Predictions of a model fitted to DFT for known or invented materials

Formula & Symmetry & Functional & Enthalpy of formation [eV per atom] \\
\hline
Nb4CrSi3 & No. 140 & ML-r2SCAN meta-GGA & -0.6 \\
Sc3Al2GaSiAg2 & No. 187 & ML-GGA-PBEsol & -0.5 \\